Estimated by a model fitted to DFT

monoclinic HfO2, Br on O's site next to Br on O's site by estimated HSE06 (remark: shallow levels aren't counted) -> +4/+2 charge-state transition energy above the VBM 0.72 eV